Values estimated by a neural network for real and hypothetical materials (not calculations):

When Ba3In3Rh3O11F2 [Cm] is calculated with ML-r²SCAN shifted to the HSE06 gap, the predicted onset above band gap is 0.407 eV.
When Na4Ti3Zn3Os2Cl24 [P21/m] is calculated with ML-r²SCAN+rVV10 shifted to the HSE06 gap, the predicted onset above band gap is 0.058 eV.
When Sr2Y4O9 [Pnn2] is calculated with ML-r²SCAN shifted to the HSE06 gap, the predicted onset above band gap is 0.245 eV.
We ran ML-r²SCAN shifted to the HSE06 gap on YBiTe3 [P21/m] and found that its predicted onset above band gap is 0.284 eV.
We ran ML-r²SCAN shifted to the HSE06 gap on BaV2O6 [P63/mcm] and found that its predicted onset above band gap is 0.272 eV.
When Cs3Y3Se2S4 [P-1] is calculated with ML-r²SCAN+rVV10 shifted to the HSE06 gap, the predicted onset above band gap is 0.653 eV.
When BaRh2O4 [Fd-3m] is calculated with ML-r²SCAN shifted to the HSE06 gap, the predicted onset above band gap is 0.222 eV.
When K3Na2NpO6 [C2/m] is calculated with ML-r²SCAN shifted to the HSE06 gap + spin-orbit coupling, the predicted onset above band gap is 0.277 eV.
When AgVF6 [C2/m] is calculated with ML-r²SCAN shifted to the HSE06 gap, the predicted onset above band gap is 0.058 eV.
When Sr2ZnF6 [Immm] is calculated with ML-r²SCAN shifted to the HSE06 gap, the predicted onset above band gap is 0.940 eV.
We ran ML-r²SCAN shifted to the HSE06 gap on La3NiSiSe7 [P1] and found that its predicted onset above band gap is 0.148 eV.
When RbMgRhBr6 [P312] is calculated with ML-r²SCAN+rVV10 shifted to the HSE06 gap, the predicted onset above band gap is 0.072 eV.
We ran ML-r²SCAN+rVV10 shifted to the HSE06 gap on K4TiS4 [P42/nmc] and found that its predicted onset above band gap is 0.089 eV.
We ran ML-r²SCAN+rVV10 shifted to the HSE06 gap on CsZnSbTe3 [Cmc21] and found that its predicted onset above band gap is 0.280 eV.
When Na5MoO5 [C2/m] is calculated with ML-r²SCAN+U shifted to the HSE06 gap, the predicted onset above band gap is 0.306 eV.
When K4RbNaIn2H12 [Fm-3m] is calculated with ML-r²SCAN shifted to the HSE06 gap, the predicted onset above band gap is 0.816 eV.
We ran ML-r²SCAN+rVV10 shifted to the HSE06 gap on CsHg2Br4 [P1] and found that its predicted onset above band gap is 0.211 eV.
When K3GaF8 [P-4m2] is calculated with ML-r²SCAN+U shifted to the HSE06 gap, the predicted onset above band gap is 0.075 eV.
When CaMn3Cl8 [R-3m] is calculated with ML-r²SCAN+U+rVV10 shifted to the HSE06 gap, the predicted onset above band gap is 0.651 eV.
We ran ML-r²SCAN+rVV10 shifted to the HSE06 gap on ZnGa2HfS6 [P-31m] and found that its predicted onset above band gap is 0.553 eV.
We ran ML-r²SCAN+rVV10 shifted to the HSE06 gap on K2Mg2BiAs [C222] and found that its predicted onset above band gap is 0.165 eV.
We ran ML-r²SCAN+rVV10 shifted to the HSE06 gap on Fr2PdI3Br [Amm2] and found that its predicted onset above band gap is 0.874 eV.
When C10H13ClO2 [P21] is calculated with ML-r²SCAN+rVV10 shifted to the HSE06 gap, the predicted onset above band gap is 0.059 eV.
We ran ML-r²SCAN shifted to the HSE06 gap on Li5BrO6 [C2/m] and found that its predicted onset above band gap is 0.690 eV.